Compound & Space group & Case & Functional & Remark & Result \\
\hline
B3MoNCl2O5 & P-1 & - & ML-r2SCAN meta-GGA & - & mean lattice thermal conductivity with one isotope of each element at 300 K by the Boltzmann equation in r2SCAN 3 W/(m K) \\
interface of In0.75Al0.0625Ga0.1875As with Ga0.6875In0.3125As, (001) orientation, at the in-plane lattice constant of In0.6875Ga0.3125P & - & - & ML-HSE06 + spin-orbit coupling & this method failed a lab check & hole barrier from the first layer into the second 0.1 eV \\
amorphous Si0.3Ti0.28Al0.24Zr0.18O0.863N0.678 & - & - & ML-r²SCAN+rVV10 & a learned potential made the glass & Young's modulus 154 GPa \\
Ca4SiN & Cmcm & - & ML-r²SCAN+rVV10 & - & plasma frequency 1.8 eV \\
GeMoPb4O9 & I4mm & (101) surface & an ML model of the study of adsorption in HSE06+D4 (starting from r²SCAN's structures) & - & adsorption energy of OH by HSE06+D4 1.3 eV \\
C16H17N3O2 & P-1 & C monovacancy & ML-r²SCAN+rVV10 with HSE06 band edges & further charges may be stable & transition level above valence band (0/-1) 3.1 eV \\
MnIn2ZnO6 & R3 & diffusion of interstitial Zn, ion charge: 2, path: the easiest & ML-HSE06 on a learned potential's paths & - & migration barrier 1.2 eV \\
GaAs/Al0.375Ga0.625As on GaAs0.9375Sb0.0625(001) & - & - & ML-HSE06 + spin-orbit coupling & this method failed a lab check & electron barrier from the first layer into the second 0.3 eV \\